None of the values below was calculated or measured; each is a machine-learned estimate of what the named method would yield. Some random noise has been added.

The surrogate r2SCAN+rVV10 data give the work of separation after relaxation for the Ag(001)/ZrN(001) (rock salt structure) interface with 1.1e15 Cl atoms per square centimetre (remark: this method has passed no lab check, and failed one on pairs that react) as 1.2 J/m².
The surrogate r2SCAN+rVV10 functional places the relaxed separation work (lower of the values for leaving the impurity on the film or on the substrate) for rhenium diboride-type ReB2(11-20) coated with Ca(001), with a sheet density of 8.9e14 F atoms per cm² at the boundary (remark: this method has passed no lab check, and failed one on pairs that react) at 2.86 J/m2.
With exchange and correlation described by surrogate r2SCAN+rVV10, the relaxed adhesion energy (work per area to split the interface, minimized over which surface keeps the impurity) for Sb(0001) in contact with S-ended Ti2SC(0001) (211 MAX structure) across an interface containing a sheet density of 2.8e14 Ti atoms per cm² (remark: this method has passed no lab check, and failed one on pairs that react) is 1.1 J/m².
At the surrogate r2SCAN level, the interfacial work of separation (both surfaces relaxed, impurity retained by the one that binds it more strongly) for the interface between TiN(001) and Ti-ended 312 MAX-type Ti3SiC2(0001) containing a sheet density of 4.1e14 H atoms per cm² (remark: not checked against measurements) is 1.68 J/m2.
The separation energy per unit area (after relaxation, impurity kept on the side that minimizes the energy) that surrogate r2SCAN+rVV10 assigns to the Cr(110)-on-rock salt-type NbN(001) interface carrying B at 6.9 atoms per nm² (remark: this method has passed no lab check, and failed one on pairs that react) is 3.6 J/m².
Next is a film of W(110) on rock salt-type CaO(110) with O impurities at 9.3e14 cm⁻² at the interface (remark: not checked against measurements), where surrogate r2SCAN puts the relaxed adhesion energy (work per area to split the interface, minimized over which surface keeps the impurity) at about 1.10 J/m2.
For Bi(0001) deposited over an amount of Cr equivalent to 1/2 ML on ζ-Fe2N-type Mo2C(111) (remark: not checked against measurements), the surrogate r2SCAN impurity-modified work of separation is about 1.9 J/m2.
The interfacial work of separation (both surfaces relaxed, impurity retained by the one that binds it more strongly) for a film of Sn(100) on CoSi(110) (FeSi structure) with an amount of F equivalent to 0.50 ML at the interface (remark: this method has passed no lab check, and failed one on pairs that react), according to surrogate r2SCAN+rVV10, is 1.0 J/m².
Our surrogate r2SCAN+rVV10 estimate of the relaxed separation work for the Ru(0001)/SrO(110) (rock salt structure) boundary decorated with C impurities at 1.8e14 cm⁻² (remark: this method failed a lab check: a work of adhesion's change between two substrates) is 1.7 J/m².
Going by surrogate r2SCAN+rVV10, the relaxed work of separation for the Sb(0001)/A-type sesquioxide-type La2O3(0001) boundary decorated with 6.7e14 atoms/cm² of O (remark: this method failed a lab check: a work of adhesion's change between two substrates) should be 0.7 J/m2.
For the relaxed work of separation (impurity left on the energetically preferred surface) for the interface between W(110) and WSi2(110) (molybdenum disilicide structure) containing Mg at 0.85 monolayer coverage (remark: this method has passed no lab check, and failed one on pairs that react), the surrogate r2SCAN+rVV10 value is 3.10 J/m2.
In the surrogate r2SCAN+rVV10 description of CaF2(110) (fluorite structure) covered first with S at a dose of 8.4e14 cm^-2 and then with RuAl(110) (remark: this method failed a lab check: a work of adhesion's change between two substrates), the relaxed work of adhesion is 0.4 J/m2.
Based on surrogate r2SCAN+rVV10, the work of separation for the Ir(111)/rock salt-type KCl(001) interface after the addition of B at 12.3 atoms per nm² (remark: this method failed a lab check: a work of adhesion's change between two substrates) is estimated at 0.30 J/m2.
For the work of separation (relaxed separated slabs minus the joined interface, per unit area, with the impurity on its preferred side) of the Cr(110)/MgO(110) (rock salt structure) junction incorporating 2.7 atoms of B per square nanometre (remark: this method failed a lab check: a work of adhesion's change between two substrates), surrogate r2SCAN+rVV10 yields 2.5 J/m².
The table lists the surrogate r2SCAN+rVV10 work of adhesion (energy per area to part the interface into relaxed surfaces, leaving the impurity where the energy is lower) for Bi(0001) deposited over N at a dose of 7.4e14 cm^-2 on Ti-ended Ti2AlN(0001) (211 MAX structure) (remark: this method has passed no lab check, and failed one on pairs that react) as 0.8 J/m2.
Surrogate r2SCAN+rVV10 puts the relaxed work of separation (cost per unit area of detaching the film, with the impurity on the more favourable face) for the Be(0001)/Ti-ended aluminium diboride-type TiB2(0001) interface after the addition of S at 12.6 atoms per nm² (remark: this method has passed no lab check, and failed one on pairs that react) at 0.9 J/m2.
